ML-r2SCAN+U predicts that KFe(SeO4)F (space group P-1, no. 2) (at 300 K) has a phonon frequency below which 90% of the heat is carried of 246 cm⁻¹.
ML-r2SCAN+rVV10 gives C5H14Cl2N2O3Hf (space group P-1, no. 2) a cohesive energy of 4.38 eV atom⁻¹.